Predictions of a model fitted to DFT for materials that may not exist.

| formula | space group | system | functional | result |
|---|---|---|---|---|
| Hf3Zr2Ag4 | C2/m | (31-2) surface | ML-DFT (r2SCAN) | adsorption energy of F by r2SCAN -2.8 eV |
| Bi2Ba2Te5 | P-3m1 | (0001) face | ML-RPBE | adsorption energy of H by RPBE 1.3 eV |
| Hf9C6As4 | P-3m1 | (10-10) surface | ML-RPBE | adsorption energy of H by RPBE -0.5 eV |
| V12IrSn3 | C2/m | (201) face | ML-RPBE | adsorption energy of S by RPBE -3.1 eV |
| TiRuO4 | Cmmm | (221) surface | ML-RPBE | adsorption energy of O by RPBE 1.4 eV |
| Zn5GaAl6 | P2/m | (10-1) face | ML-RPBE | adsorption energy of H by RPBE 0.2 eV |
| Sc4GeN3 | P21/m | (101) face | ML-RPBE | adsorption energy of N by RPBE -0.7 eV |
| TaCr2Ga2SbO6 | P21/c | (11-2) face | ML-DFT (r2SCAN) | adsorption energy of CO by r2SCAN -1.0 eV |
| Ca2CuIn3 | Cm | (110) face | ML-DFT (r2SCAN) | adsorption energy of S by r2SCAN -2.2 eV |
| BaHg3Bi2 | P6/mmm | (20-21) face | ML-RPBE | adsorption energy of O by RPBE 0.6 eV |
| YCu3Au2 | Ima2 | (010) face | ML-DFT (r2SCAN) | adsorption energy of N by r2SCAN -0.1 eV |
| Mg2GeSnP4 | I-4 | (110) face | ML-RPBE | adsorption energy of H by RPBE -0.2 eV |
| Al16O3 | P3m1 | (0001) face | ML-RPBE | adsorption energy of Cl by RPBE -0.8 eV |
| GeW2O6 | Cmcm | (111) face | ML-DFT (r2SCAN) | adsorption energy of NH3 by r2SCAN -1.5 eV |
| TiMnP | I41/amd | (100) face | an ML model of the study of adsorption in HSE06+D4 (starting from r²SCAN+rVV10's structures) | adsorption energy of C by HSE06+D4 1.4 eV |
| BaPd2P4 | I4/mmm | (211) face | ML-RPBE | adsorption energy of H by RPBE 0.1 eV |
| ZrPd2 | Pnma | (001) surface | ML-DFT (r2SCAN) | adsorption energy of NH3 by r2SCAN -1.0 eV |
| KIrGe | P213 | (111) face | an ML model of the study of adsorption in HSE06 (starting from r²SCAN's structures) | adsorption energy of CO by HSE06 -2.4 eV |
| ZnAl3O5 | R-3m | (11-26) surface | an ML model of the study of adsorption in HSE06 (starting from r²SCAN's structures) | adsorption energy of OH by HSE06 -1.1 eV |
| La5Au2Bi3Sb2 | P-3m1 | (01-14) face | an ML model of the study of adsorption in HSE06+D4 (starting from r²SCAN+D4's structures) | adsorption energy of H by HSE06+D4 -0.5 eV |
| V3W3Mo | P-1 | (01-1) face | ML-DFT (r2SCAN) | adsorption energy of O by r2SCAN -2.6 eV |
| Mg4NiSb | Immm | (011) face | ML-RPBE | adsorption energy of H by RPBE -0.4 eV |
| Zn2SeO | P-4m2 | (112) face | ML-RPBE | adsorption energy of Cl by RPBE 0.4 eV |
| Hf4Pd8Pt7 | C2/m | (131) face | ML-RPBE | adsorption energy of OH by RPBE -0.9 eV |
| HfTiPd2O6 | P212121 | (120) face | ML-DFT (r2SCAN) | adsorption energy of N by r2SCAN 1.1 eV |
| Ni12BiSe3 | P4/mmm | (114) surface | ML-DFT (r2SCAN) | adsorption energy of NH3 by r2SCAN -0.9 eV |
| La3Mg2N4 | R-3m | (01-18) face | ML-RPBE | adsorption energy of C by RPBE 2.6 eV |
| YNi6Si4 | P-6m2 | (20-21) face | an ML model of the study of adsorption in HSE06 (starting from r²SCAN+rVV10's structures) | adsorption energy of H by HSE06 -0.9 eV |
| Ca2ZnIn8 | P4/mmm | (102) face | ML-RPBE | adsorption energy of O by RPBE -0.4 eV |
| NiTe3Pd | P-3m1 | (0001) face | ML-DFT (r2SCAN) | adsorption energy of O by r2SCAN 1.9 eV |
| SrPd2Bi | Pna21 | (001) face | an ML model of the study of adsorption in HSE06 (starting from r²SCAN's structures) | adsorption energy of O by HSE06 0.5 eV |
| ScNiZn2 | Cmcm | (131) surface | ML-RPBE | adsorption energy of C by RPBE 2.3 eV |